Estimated by a model fitted to DFT

{"formula": "orthorhombic LaAsTe(001) with a hexagonal Pt2Si3(10-10) overlayer", "xc": "ML-r2SCAN+rVV10", "remark": "this method failed a lab check: work of separation", "work of separation [J/m²]": 1.22}
{"formula": "cubic NaCl(100) with an orthorhombic Bi2SiO5(110) overlayer", "xc": "ML-r2SCAN+rVV10", "work of separation [J/m²]": 0.23}
{"formula": "Sr(111) on SrMoO3(110) (cubic perovskite structure)", "xc": "ML-r2SCAN+rVV10", "remark": "this method has passed no lab check, and failed one on pairs that react", "work of separation [J/m²]": 1.55}
{"formula": "orthorhombic BiTaO4(010) with a rhombohedral CdCN2(01-12) overlayer", "xc": "ML-r2SCAN+rVV10", "work of separation [J/m²]": 0.33}
{"formula": "tetragonal MoSi2(001) with a NaCl-type TbAs(100) overlayer", "xc": "ML-r2SCAN+rVV10", "work of separation [J/m²]": 1.54}
{"formula": "cubic CaO(100) with a trigonal GeO2(10-11) overlayer", "xc": "ML-r2SCAN+rVV10", "work of separation [J/m²]": 1.81}
{"formula": "cubic CuBr(110) with an orthorhombic Pd2B(101) overlayer", "xc": "ML-r2SCAN+rVV10", "remark": "this method failed a lab check: work of separation", "work of separation [J/m²]": 0.99}
{"formula": "hexagonal MnSb(10-10) with a cubic FeNi3(110) overlayer", "xc": "ML-r2SCAN+rVV10", "work of separation [J/m²]": 3.07}
{"formula": "B35 CoSn(10-10) with a CrB-type TaB(010) overlayer", "xc": "ML-r2SCAN+rVV10", "work of separation [J/m²]": 4.22}
{"formula": "monoclinic In6S7(101) with an α-CaF2(110) overlayer", "xc": "ML-r2SCAN+rVV10", "work of separation [J/m²]": 0.43}
{"formula": "VSi-terminated V3Si(001) (A15 type) with a Pt(001) overlayer", "xc": "ML-r2SCAN+rVV10", "remark": "this method has passed no lab check, and failed one on pairs that react", "work of separation [J/m²]": 5.32}
{"formula": "cubic Ir3Ge7(110) with a delafossite PtCoO2(01-12) overlayer", "xc": "ML-r2SCAN+rVV10", "work of separation [J/m²]": 1.95}
{"formula": "R-3 CaSnO3(01-12) on R-3m NaRhO2(0001)", "xc": "ML-r2SCAN+rVV10", "work of separation [J/m²]": 0.91}
{"formula": "Ta2Si(101) (CuAl2 type) with a Sn(100) overlayer", "xc": "ML-r2SCAN+rVV10", "remark": "this method has passed no lab check, and failed one on pairs that react", "work of separation [J/m²]": 2.34}
{"formula": "hexagonal Nb5N6(10-10) with a cubic YPo(100) overlayer", "xc": "ML-r2SCAN+rVV10", "work of separation [J/m²]": 2.69}
{"formula": "orthorhombic LiB3O5(210) with a face-centered cubic Au(111) overlayer", "xc": "ML-r2SCAN+rVV10", "remark": "this method failed a lab check: work of separation", "work of separation [J/m²]": 0.49}
{"formula": "Nowotny–Juza LiZnN(100) with a cubic La(110) overlayer", "xc": "ML-r2SCAN+rVV10", "remark": "this method failed a lab check: work of separation", "work of separation [J/m²]": 2.56}
{"formula": "Pmmn Ag3Sn(001) on P-62m Pd2Ge(11-21)", "xc": "ML-r2SCAN+rVV10", "work of separation [J/m²]": 2.01}
{"formula": "cubic pyrochlore Ca2Ta2O7(100) with an orthorhombic Ag2BaSnSe4(001) overlayer", "xc": "ML-r2SCAN+rVV10", "work of separation [J/m²]": 1.01}
{"formula": "tetragonal SrHCl(001) with a tetragonal Ta2B(001) overlayer", "xc": "ML-r2SCAN+rVV10", "remark": "this method failed a lab check: work of separation", "work of separation [J/m²]": 0.6}
{"formula": "rhombohedral BaSnF6(11-20) with a face-centered cubic Au(100) overlayer", "xc": "ML-r2SCAN+rVV10", "remark": "this method failed a lab check: work of separation", "work of separation [J/m²]": 0.38}
{"formula": "cubic SrCl2(110) with a delafossite PtCoO2(0001) overlayer", "xc": "ML-r2SCAN+rVV10", "remark": "this method failed a lab check: work of separation", "work of separation [J/m²]": 1.41}
{"formula": "P-62m Pd2Si(0001) on P6/mmm TaB2(0001)", "xc": "ML-r2SCAN+rVV10", "work of separation [J/m²]": 4.47}
{"formula": "hexagonal InN(10-10) with a hexagonal NiAs(10-11) overlayer", "xc": "ML-r2SCAN+rVV10", "remark": "this method failed a lab check: work of separation", "work of separation [J/m²]": 2.22}